Machine-learning estimates, not calculations

Task: estimate the ML-estimated r2SCAN+rVV10 result for tetragonal TbPO$_{4}$ (100) on t-HfO$_{2}$ (101).
Answer: work per unit area to separate the interface into two free surfaces 1.61 J m-2

Task: estimate the ML-estimated r2SCAN+rVV10 result for P63/mmc Pt2Si3(10-10) on I41/a BaWO4(001) (remark: this method failed a lab check: work of separation).
Answer: work per unit area to separate the interface into two free surfaces 0.65 J m-2

Q: What does ML-estimated r2SCAN+rVV10 give for tetragonal Y$_{2}$BiO$_{2}$ (001) on D03 LaMg$_{3}$ (100)?
A: The work per unit area to separate the interface into two free surfaces is 2.24 J m-2.

Q: What does ML-estimated r2SCAN+rVV10 give for Fm-3m Fe3Al(110) on P-3m1 HfTe2(0001)?
A: The work per unit area to separate the interface into two free surfaces is 0.85 J m-2.

Q: What does ML-estimated r2SCAN+rVV10 give for CaCu5-type YCo$_{5}$ (10$\bar{1}$0) on rhombohedral Ni$_{3}$C (11$\bar{2}$3)?
A: The work per unit area to separate the interface into two free surfaces is 4.11 J m-2.

Q: What does ML-estimated r2SCAN+rVV10 give for tetragonal Hf$_{2}$Ge (101) on bct In (101)?
A: The work per unit area to separate the interface into two free surfaces is 2.08 J m-2.

Task: estimate the ML-estimated r2SCAN+rVV10 result for cubic LuPd (111) on monoclinic Ta$_{2}$O$_{5}$ (100) (remark: this method failed a lab check: work of separation).
Answer: work per unit area to separate the interface into two free surfaces 1.8 J m-2

Task: estimate the ML-estimated r2SCAN+rVV10 result for cubic SrZrO$_{3}$ (110) on rhombohedral RbSmS$_{2}$ (10$\bar{1}$4).
Answer: work per unit area to separate the interface into two free surfaces 0.9 J m-2

Q: What does ML-estimated r2SCAN+rVV10 give for cubic MgPd (110) on B3 BeTe (110) (remark: this method failed a lab check: work of separation)?
A: The work per unit area to separate the interface into two free surfaces is 1.09 J m-2.

Q: What does ML-estimated r2SCAN+rVV10 give for rhombohedral NiTiO$_{3}$ (0001) on cubic SnTe (111)?
A: The work per unit area to separate the interface into two free surfaces is 0.97 J m-2.

Q: What does ML-estimated r2SCAN+rVV10 give for face-centered cubic Pd (100) on orthorhombic GdScO$_{3}$ (100) (remark: this method failed a lab check: work of separation)?
A: The work per unit area to separate the interface into two free surfaces is 2 J m-2.

Task: estimate the ML-estimated r2SCAN+rVV10 result for WC-type ZrTe (11$\bar{2}$0) on fcc Cu (100).
Answer: work per unit area to separate the interface into two free surfaces 2.06 J m-2

Task: estimate the ML-estimated r2SCAN+rVV10 result for trigonal Ag$_{2}$BaS$_{2}$ (0001) on trigonal Pd$_{3}$P$_{2}$S$_{8}$ (0001).
Answer: work per unit area to separate the interface into two free surfaces 0.16 J m-2

Q: What does ML-estimated r2SCAN+rVV10 give for body-centered cubic Ta (110) on CsCl-type YbPd (110)?
A: The work per unit area to separate the interface into two free surfaces is 3.36 J m-2.

Q: What does ML-estimated r2SCAN+rVV10 give for Pm-3m Ti3InN(100) on R-3m KDyS2(0001) (remark: this method failed a lab check: work of separation)?
A: The work per unit area to separate the interface into two free surfaces is 0.34 J m-2.

Task: estimate the ML-estimated r2SCAN+rVV10 result for bct In (110) on monoclinic TiS$_{3}$ (001) (remark: this method failed a lab check: work of separation).
Answer: work per unit area to separate the interface into two free surfaces 0.44 J m-2

Q: What does ML-estimated r2SCAN+rVV10 give for tetragonal PdHg (101) on hexagonal NiAs (10$\bar{1}$1)?
A: The work per unit area to separate the interface into two free surfaces is 2.01 J m-2.

Task: estimate the ML-estimated r2SCAN+rVV10 result for cubic Pd$_{16}$S$_{7}$ (110) on FeB-type ZrGe (010).
Answer: work per unit area to separate the interface into two free surfaces 3.3 J m-2

Task: estimate the ML-estimated r2SCAN+rVV10 result for hexagonal Tc (0001) on cubic Rb$_{2}$O (110) (remark: this method failed a lab check: work of separation).
Answer: work per unit area to separate the interface into two free surfaces 1.31 J m-2

Q: What does ML-estimated r2SCAN+rVV10 give for P-6m2 WC(11-20) on Pm-3m CoGa(110)?
A: The work per unit area to separate the interface into two free surfaces is 3.89 J m-2.

Task: estimate the ML-estimated r2SCAN+rVV10 result for Pnma Pt3Ge2(001) on Pnma TiB(101).
Answer: work per unit area to separate the interface into two free surfaces 4.18 J m-2

Task: estimate the ML-estimated r2SCAN+rVV10 result for F-43m NiMnSb(110) on Pm-3m ThRh3(100).
Answer: work per unit area to separate the interface into two free surfaces 4.01 J m-2

Q: What does ML-estimated r2SCAN+rVV10 give for cubic CeO$_{2}$ (111) on trigonal Li$_{2}$ZrF$_{6}$ (10$\bar{1}$1)?
A: The work per unit area to separate the interface into two free surfaces is 0.73 J m-2.

Q: What does ML-estimated r2SCAN+rVV10 give for body-centered cubic Ta (110) on trigonal SrZn$_{2}$P$_{2}$ (0001) (remark: this method failed a lab check: work of separation)?
A: The work per unit area to separate the interface into two free surfaces is 2.5 J m-2.